Properties predicted by machine learning for possibly hypothetical materials (not calculations):

We ran ML-DFT (r2SCAN) on V_Zn (q = 0) in ZrAuZn2 in I4/mmm, No. 139 (under zinc-rich conditions) and found that its formation enthalpy is 0.87 eV. We ran ML-DFT (r2SCAN) on V_Re (q = 0) in NbRe6P6 in P222_1, No. 17 (under rhenium-rich conditions) and found that its formation enthalpy is 1.76 eV. We ran ML-DFT (r2SCAN) on V_Ca (q = 0) in Pt2CaIn3 in P6_3/mmc, No. 194 (under calcium-rich conditions) and found that its formation enthalpy is 2.85 eV. When V_O (q = 0) in SnO(SeO3) in Pc, No. 7 (under oxygen-rich conditions) is calculated with ML-r2SCAN+rVV10, the formation enthalpy is 2.38 eV. When V_Ni (q = 0) in Zr10Ti5Ni3Sb6O42 in P-1, No. 2 (under nickel-rich conditions) is calculated with ML-DFT (r2SCAN), the formation enthalpy is 2.29 eV. We ran ML-DFT (r2SCAN) on a neutral Gd vacancy in Gd4Te3Se4 in C2/m (Gd-rich) and found that its formation enthalpy is 7.64 eV. When a neutral Ir vacancy in Bi2IrO6 in Pc (Ir-rich) is calculated with ML-DFT (r2SCAN), the formation enthalpy is 5.34 eV. When a neutral N vacancy in Li7Y11VN17 in P42/nmc (N-rich) is calculated with ML-DFT (r2SCAN), the formation enthalpy is -0.04 eV. When a neutral S vacancy in Co5Ge2S7 in Cc (S-rich) is calculated with ML-DFT (r2SCAN), the formation enthalpy is 2.57 eV. When V_C (q = 0) in Ti4NbFe5C6 in Pmm2, No. 25 (under carbon-rich conditions) is calculated with ML-DFT (r2SCAN), the formation enthalpy is 0.62 eV. We ran ML-DFT (r2SCAN) on a neutral O vacancy in Sc4ON in Imma (O-rich) and found that its formation enthalpy is 6.59 eV. We ran ML-DFT (r2SCAN) on a neutral O vacancy in Lu3SbO7 in Cmcm (O-rich) and found that its formation enthalpy is 3.71 eV. When V_O (q = 0) in Ba3Ta4O12 in I4/mmm, No. 139 (under oxygen-rich conditions) is calculated with ML-DFT (r2SCAN), the formation enthalpy is 6.82 eV. We ran ML-r2SCAN+rVV10 on V_C (q = 0) in Sc3CH3F8 in Cm, No. 8 (under carbon-rich conditions) and found that its formation enthalpy is 0.17 eV. When V_Sb (q = 0) in ScSb3Te6 in P2_1/m, No. 11 (under antimony-rich conditions) is calculated with ML-r2SCAN+rVV10, the formation enthalpy is 0.69 eV. We ran ML-DFT (r2SCAN) on V_Hf (q = 0) in HfRhSi in Pnma, No. 62 (under hafnium-rich conditions) and found that its formation enthalpy is 3.71 eV.